Estimates, from a fitted model

Hi all, just a reminder that the ML-estimated volume per atom of Sm4TiGe2O9F6 is 13.20 Å³ per atom.

Hi all, just a reminder that the ML-estimated coefficient of linear thermal expansion of Mn₃Zr₂Si₅ is 10 10⁻⁶/K.

Hi all, just a reminder that the ML-estimated energy gap of BaGeTeO₆ is 4.4 eV.

Hi all, just a reminder that the ML-estimated isotropic shear modulus of LaSc2 is 18.8 GPa.

Hi all, just a reminder that the ML-estimated hardness of NaLiSiAu₃RbO₈ (space group P2₁/c, no. 14) is 1.96 GPa.

Hi all, just a reminder that the ML-estimated energy gap of Y₀.₅Sc₀.₅N is 1.7 eV.

Hi all, just a reminder that the ML-estimated energy gap of SnGa₂S is 1.2 eV.

Hi all, just a reminder that the ML-estimated lattice constant of Mg₃CaK₄F₁₂ (space group R3̄m, no. 166) is 5.38 Å.

Hi all, just a reminder that the ML-estimated Debye temperature of LaOBiSe₀.₆S₁.₄ is 212 K.

Hi all, just a reminder that the ML-estimated refractive index of PdCrF5 is 1.7.

Hi all, just a reminder that the ML-estimated maximum zone-centre phonon frequency of Co₂Cr₀.₃₄Ni₀.₆₆Te₀.₉₁O₆ is 726 cm⁻¹.

Hi all, just a reminder that the ML-estimated energy gap of V₄Se₈Rh is 0.16 eV.